Surrogate-model predictions

With surrogate DFT-HSE06, we obtain for the Cu–vacancy pair moving on the La sublattice in hexagonal lanthanum sesquioxide (space group P3̄m1) (charge state -5) a migration barrier of 1.3 eV.
Calculations on the C–vacancy pair moving on the Ni sublattice in nickel with ML-DFT-r2SCAN yield a migration barrier of 1.27 eV.
Calculations on Ni diffusing interstitially in indium monophosphide (charge state 0) with surrogate DFT-r2SCAN yield a migration barrier of 0.74 eV.
Calculations on the Cl–vacancy pair moving on the O sublattice in θ-aluminum(III) oxide (space group C2/m) (charge state -1) with surrogate DFT-r2SCAN yield a migration barrier of 4.67 eV.
Calculations on Sn diffusing interstitially in zinc monoselenide (charge state +4) with ML-estimated DFT-r2SCAN yield a migration barrier of 1.53 eV.
Calculations on P migration by the interstitial mechanism in SrTiO3 (space group I4/mcm) (tetragonal, charge -1) with ML-estimated DFT-r2SCAN yield a migration barrier of 1.23 eV.
Calculations on Fe migration by the interstitial mechanism in Ga2O3 (space group C2/m) (β-phase, charge +4) with estimated DFT-r2SCAN yield a migration barrier of 0.88 eV.
With ML-DFT-r2SCAN, we obtain for Fe migration by the interstitial mechanism in GeO2 (space group P42/mnm) (rutile, charge +2) a migration barrier of 0.67 eV.
Calculations on Ta diffusing interstitially in ordered ferroelectric Hf₀.₅Zr₀.₅O₂ (space group Pc) (charge state +5) with ML-estimated DFT-r2SCAN yield a migration barrier of 2.35 eV.
Calculations on N diffusing interstitially in rhombohedral lanthanum aluminium oxide (space group R3̄c) (charge state -3) with ML-predicted DFT-HSE06 yield a migration barrier of 1.71 eV.
Calculations on Ta migration by the interstitial mechanism in GaAs (space group F-43m) (zinc-blende, charge +2) with surrogate DFT-HSE06 yield a migration barrier of 1.93 eV.
Calculations on Sc diffusing interstitially in monoclinic zirconium(IV) oxide (space group P2₁/c) (charge state +1) with estimated DFT-HSE06 yield a migration barrier of 2.28 eV.
Calculations on Al diffusing interstitially in hexagonal boron nitride (space group P6₃/mmc) (charge state -1) with ML-estimated DFT-r2SCAN yield a migration barrier of 0.47 eV.
With ML-predicted DFT-r2SCAN, we obtain for Sc diffusing interstitially in rhombohedral lithium metatantalate (space group R3c) (charge state +1) a migration barrier of 1.71 eV.
With surrogate DFT-r2SCAN, we obtain for the Ge–vacancy pair moving on the W sublattice in wolfram a migration barrier of 2.2 eV.
Calculations on vanadium migration by the vacancy mechanism in SiC (space group P63mc) (4H, on C's site, paired with a vacancy of C, charge +2) with ML-DFT-HSE06 yield a migration barrier of 5.44 eV.
With surrogate DFT-r2SCAN, we obtain for the Pt–vacancy pair moving on the Si sublattice in fluorite-type cobalt disilicide (space group Fm3̄m) a migration barrier of 1.88 eV.
Calculations on Nb diffusing interstitially in gallium monophosphide (charge state +1) with ML-DFT-HSE06 yield a migration barrier of 1.38 eV.
With ML-DFT-HSE06, we obtain for Ba migration by the vacancy mechanism in SnO2 (space group P42/mnm) (rutile, on Sn's site, paired with a vacancy of Sn, charge -6) a migration barrier of 2.87 eV.
Calculations on As diffusing interstitially in zinc telluride (charge state 0) with ML-estimated DFT-r2SCAN yield a migration barrier of 0.49 eV.
With ML-estimated DFT-r2SCAN, we obtain for Si migration by the vacancy mechanism in TiO2 (space group I41/amd) (anatase, on O's site, paired with a vacancy of O, charge 0) a migration barrier of 2.32 eV.
With ML-estimated DFT-r2SCAN, we obtain for the Se–vacancy pair moving on the O sublattice in bixbyite diindium trioxide (space group Ia3̄) (charge state +2) a migration barrier of 2.13 eV.
With estimated DFT-HSE06, we obtain for Na diffusing interstitially in magnesium monoxide (charge state +1) a migration barrier of 1.01 eV.
Calculations on Mn diffusing interstitially in rhombohedral yttrium oxide fluoride (space group R3̄m) (charge state +1) with ML-DFT-HSE06 yield a migration barrier of 2.08 eV.
Calculations on As migration by the vacancy mechanism in C (space group Fd-3m) (diamond-cubic, on C's site, paired with a vacancy of C, charge +2) with ML-predicted DFT-r2SCAN yield a migration barrier of 9.22 eV.
With ML-predicted DFT-HSE06, we obtain for Sb migration by the interstitial mechanism in MoS2 (space group P63/mmc) (bulk 2H, charge +1) a migration barrier of 0.88 eV.
Calculations on Ba diffusing interstitially in bixbyite yttrium sesquioxide (space group Ia3̄) (charge state +2) with estimated DFT-r2SCAN yield a migration barrier of 1.85 eV.
With estimated DFT-r2SCAN, we obtain for Cd diffusing interstitially in ordered zinc-blende Si₀.₅Ge₀.₅ (space group F4̄3m) (charge state 0) a migration barrier of 1.05 eV.
With ML-estimated DFT-r2SCAN, we obtain for Ti migration by the interstitial mechanism in HfO2 (space group Pca21) (polar orthorhombic, charge 0) a migration barrier of 2.22 eV.
With estimated DFT-r2SCAN, we obtain for vanadium migration by the vacancy mechanism in Si (space group Fd-3m) (diamond-cubic, on Si's site, paired with a vacancy of Si, charge -1) a migration barrier of 1.77 eV.
Calculations on P diffusing interstitially in cadmium(II) telluride (charge state -1) with ML-predicted DFT-r2SCAN yield a migration barrier of 0.72 eV.
With ML-DFT-r2SCAN, we obtain for P diffusing interstitially in aluminium arsenide (charge state +1) a migration barrier of 0.72 eV.